ML-r2SCAN+rVV10 with HSE06 band edges predicts that CuBr(111)A/Lu₂Sn₂O₇(110) has a conduction offset (film less substrate) of 0.1 eV.

ML-r2SCAN+rVV10 with HSE06 band edges gives Li₃PO₄(100)/Y₃TaO₇(110) a conduction offset (film less substrate) of 1.9 eV.

ML-r2SCAN+rVV10 with HSE06 band edges predicts that SrSe(100)/Si(111) has a conduction offset (film less substrate) of 0.1 eV.

ML-r2SCAN+rVV10 with HSE06 band edges predicts that Bi₂Te₃(0001)/AuI(001) has a conduction offset (film less substrate) of -2.0 eV.

ML-r2SCAN+rVV10 with HSE06 band edges predicts that SnO₂(101)/Ba₄Sb₂O(001) has a conduction offset (film less substrate) of -1.2 eV.

ML-r2SCAN+rVV10 with HSE06 band edges gives Si₂N₂O(010)/Ba₃V₂O₈(011̄5) a conduction offset (film less substrate) of 2.8 eV.

ML-r2SCAN+rVV10 with HSE06 band edges gives AlInAs₂(001) [zincblende (100)]/MgAl₂O₄(111) a conduction offset (film less substrate) of -3.0 eV.

ML-r2SCAN+rVV10 with HSE06 band edges gives Bi₂Te₃(0001)/Ca₃WO₆(001) a conduction offset (film less substrate) of -2.8 eV.